At the ML-r2SCAN+rVV10 level, amorphous Mo59Ti30B11 oxynitride with 49% N (remark: a learned potential made the glass) shows an E-modulus of 131 GPa. At the ML-r²SCAN level, hexagonal AuNa2K3P2 (P6_3/mmc) shows an ion-clamped dielectric constant of 5.9. According to ML-r²SCAN, Ta6Al7Si2Ni7 (P-1) has an enthalpy of formation of -0.5 eV atom⁻¹. According to ML-r²SCAN, hexagonal FeMoB4 (P-6m2) has a plasma frequency ω_p of 2.8 eV.